# Values estimated by a neural network for materials that may not exist (not calculations)

the LaScO3/PbZr0.75Sn0.25O3 heterojunction on Ba0.5Sr0.5Hf0.75Ti0.25O3(001) was studied in an ML model of a dielectric-dependent hybrid with spin–orbit coupling (remark: this method failed a lab check), where its hole barrier from LaScO3 into PbZr0.75Sn0.25O3 equals -0.7 eV.
P63mc CdSe(10-10) on R-3m Ca2AsI(10-14) was studied in ML-r2SCAN+rVV10 with HSE06 band edges, where its hole barrier from CdSe into Ca2AsI equals -0.8 eV.